Machine-learning estimates, not calculations

estimated r2SCAN+rVV10 predicts that the rhombohedral Ni₃Se₂(101̄1)/monoclinic NdSe₂(100) interface (remark: this method failed a lab check: work of separation) has a work of separation of 1.11 J/m².

estimated r2SCAN+rVV10 predicts that the tetragonal Ti₃Ge(110)/trigonal BeF₂(101̄0) interface (remark: this method failed a lab check: work of separation) has a work of separation of 1.11 J/m².

estimated r2SCAN+rVV10 gives CaO(110) covered by Os(0001) (remark: this method failed a lab check: a work of adhesion's change between two substrates) a work of separation of 1.55 J/m².

estimated r2SCAN+rVV10 gives the cubic MgCu₂(110)/orthorhombic Co₂Si(100) interface a work of separation of 3.92 J/m².

estimated r2SCAN+rVV10 gives P63/mcm Zr5Al3C(10-11) on P63/mcm Sc5Ge3(10-11) a work of separation of 3.23 J/m².

estimated r2SCAN+rVV10 predicts that the cubic SmRh(110)/cubic Cu(111) interface has a work of separation of 2.89 J/m².

estimated r2SCAN+rVV10 predicts that P6/mmm CoSn(20-21) on Fm-3m Ni(100) has a work of separation of 3.53 J/m².

estimated r2SCAN+rVV10 gives Pm-3m ZrRh3(100) on Fm-3m CaF2(110) (remark: this method failed a lab check: work of separation) a work of separation of 0.93 J/m².